Properties predicted by machine learning for known or invented materials.

With ML-r2SCAN+rVV10, we obtain for amorphous 48.8Al2O3·34.7SiO2·16.5B2O3 (remark: a learned potential made the glass) a density of 2.68 g/cm³. Calculations on amorphous Zr37Ba28La22Na13 oxide with ML-r2SCAN+rVV10 (remark: a learned potential made the glass) yield a density of 5.33 g/cm³. Calculations on amorphous 96.4SiO2·3.6K2O with ML-r2SCAN+rVV10 (remark: a learned potential made the glass) yield a density of 2.23 g/cm³. With ML-r2SCAN+rVV10, we obtain for amorphous 55P2O5·45B2O3 (remark: a learned potential made the glass) a density of 2.36 g/cm³. With ML-r2SCAN+rVV10, we obtain for amorphous Cu47Ti37Si16 oxide (remark: a learned potential made the glass) a density of 4.26 g/cm³. Calculations on amorphous Al66Sb34 oxide with ML-r2SCAN+rVV10 (remark: a learned potential made the glass) yield a density of 4.48 g/cm³. Calculations on amorphous Si72Ti28 oxide with ML-r2SCAN+rVV10 (remark: a learned potential made the glass) yield a density of 2.50 g/cm³. Calculations on Li58Ir31Au11 metallic glass with ML-r2SCAN (remark: a learned potential made the glass) yield a density of 8.91 g/cm³. With ML-r2SCAN, we obtain for Fe68Pb10Zr5B17 metallic glass (remark: a learned potential made the glass) a density of 8.01 g/cm³. Calculations on Fe64Zr16B20 metallic glass with ML-r2SCAN (remark: a learned potential made the glass) yield a density of 7.14 g/cm³. Calculations on amorphous 78.8SnO2·21.2Bi2O3 with ML-r2SCAN+rVV10 (remark: a learned potential made the glass) yield a density of 7.25 g/cm³. Calculations on a-(SnO2)0.631(ZnO)0.299(In2O3)0.07 with ML-r2SCAN+rVV10 (remark: a learned potential made the glass) yield a density of 6.45 g/cm³. With ML-r2SCAN+rVV10, we obtain for a-Al0.43B0.3Si0.27O1.293N0.228 (remark: a learned potential made the glass) a density of 2.56 g/cm³. With ML-r2SCAN+rVV10, we obtain for amorphous 78Ta2O5·17Ga2O3·5Bi2O3 (remark: a learned potential made the glass) a density of 7.23 g/cm³. Calculations on amorphous 94.7HfO2·3.2Li2O·2.1Al2O3 with ML-r2SCAN+rVV10 (remark: a learned potential made the glass) yield a density of 9.14 g/cm³. Calculations on amorphous 30Ta2O5·46.2SiO2·23.8La2O3 with ML-r2SCAN+rVV10 (remark: a learned potential made the glass) yield a density of 5.96 g/cm³. With ML-r2SCAN+rVV10, we obtain for a-Si0.7Hf0.25Sr0.05O0.498N0.968 (remark: a learned potential made the glass) a density of 4.84 g/cm³. With ML-r2SCAN+rVV10, we obtain for a-Sb58Te18S24 (remark: a learned potential made the glass) a density of 5.38 g/cm³. Calculations on a-Si0.5La0.44Mg0.06O1.428N0.195 with ML-r2SCAN+rVV10 (remark: a learned potential made the glass) yield a density of 4.60 g/cm³. Calculations on amorphous 46HfO2·27SiO2·27ZrO2 with ML-r2SCAN+rVV10 (remark: a learned potential made the glass) yield a density of 6.40 g/cm³. Calculations on a-As8Se31S61 with ML-r2SCAN+rVV10 (remark: a learned potential made the glass) yield a density of 2.89 g/cm³. With ML-r2SCAN+rVV10, we obtain for amorphous 51.3Ta2O5·16.8Bi2O3·18.5TiO2·13.4ZnO (remark: a learned potential made the glass) a density of 7.56 g/cm³. Calculations on a-Ag18Ga8Se74 with ML-r2SCAN+rVV10 (remark: a learned potential made the glass) yield a density of 5.37 g/cm³. With ML-r2SCAN+rVV10, we obtain for a-Ti0.79B0.21O1.153N0.494 (remark: a learned potential made the glass) a density of 3.77 g/cm³.